# Properties predicted by machine learning for real and hypothetical materials (not calculations)

When LiRuO2(PO4)·4H2O (P4/n, no. 85) is calculated with ML-HSE, the high-frequency relative permittivity is 2.75.
We ran ML-r²SCAN on Nb3PoI7 (R3m, no. 160) and found that its optical dielectric constant calculated with r2SCAN is 8.4.
We ran ML-r²SCAN on LiSrAl3N4 (P-1, no. 2) and found that its high-frequency relative permittivity is 4.59.
When SrLu2Hf2SnS9 (Pnma) is calculated with ML-HSE06, on the structure from r2SCAN+rVV10, the optical dielectric constant ε_∞ calculated with HSE06 is 7.11.
When CdAlGeAs3 (I-42d, no. 122) is calculated with ML-r²SCAN, the optical dielectric constant calculated with r2SCAN is 12.2.
When Ba3Mn3(TeO6)(BeO4)2 (P321, no. 150) is calculated with ML-HSE, the high-frequency relative permittivity is 3.56.
When K2PtF6 (P42/mnm, no. 136) is calculated with ML-HSE, the high-frequency relative permittivity is 2.13.
When RbZr2Sb3O12 (R-3c) is calculated with ML-HSE, the high-frequency relative permittivity is 3.05.
When Rb3InS3 (C2/m) is calculated with ML-HSE, the high-frequency relative permittivity is 3.37.
We ran ML-HSE on Cs2Cu2AsPS6 (R32) and found that its high-frequency relative permittivity is 4.18.
When CsLiS (P4/nmm) is calculated with ML-HSE, the high-frequency relative permittivity is 3.73.
When CaLaAgSe2S (Cmcm, no. 63) is calculated with ML-r2SCAN and r2SCAN+rVV10, the high-frequency relative permittivity is 6.75.
When Cs2Pt(CN)4 (I4/mcm) is calculated with ML-r²SCAN, the optical dielectric constant calculated with r2SCAN is 2.82.
We ran ML-r²SCAN on Y2(SeO3)3 (Pnma, no. 62) and found that its high-frequency relative permittivity is 3.28.
When CaTaO2N (Pmc21, no. 26) is calculated with ML-r²SCAN, the optical dielectric constant calculated with r2SCAN is 6.20.
When CsBe4As3 (P4/mmm, no. 123) is calculated with ML-HSE, the high-frequency relative permittivity is 7.70.
When Ag(C8H6OGe4S)(PBr6) (Cm, no. 8) is calculated with ML-HSE, the high-frequency relative permittivity is 4.01.
We ran ML-r²SCAN on ThZrS3O13 (R-3c, no. 167) and found that its high-frequency relative permittivity is 2.77.
When Cs4LaYRh2O8 (P21/c, no. 14) is calculated with ML-r²SCAN, the optical dielectric constant calculated with r2SCAN is 4.65.
We ran ML-HSE on CsSnCl3 (P21/c, no. 14) and found that its high-frequency relative permittivity is 3.23.
When Sr2MnF6 (P42/mnm) is calculated with ML-r2SCAN+U and HSE06, the high-frequency relative permittivity is 2.00.
We ran ML-r2SCANh on MgBe2Te3 (Cc, no. 9) and found that its high-frequency relative permittivity is 6.09.
When Na2Mo4O6·2H2O (C2, no. 5) is calculated with ML-HSE, the high-frequency relative permittivity is 5.07.
When Y4Ti3O12 (C2, no. 5) is calculated with ML-r²SCAN, the optical dielectric constant calculated with r2SCAN is 4.71.